Machine-learning estimates, not calculations

We ran ML-predicted r2SCAN+rVV10 on LaCuO3 (01-12) (R-3c) grown on Os (10-11) (P63/mmc) and found that its ideal work of separation is 4.5 J m-2.
We ran ML-predicted r2SCAN+rVV10 on YFeO3 (110) (Pnma) grown on GaN (111)A (F-43m) and found that its ideal work of separation is 2.41 J m-2.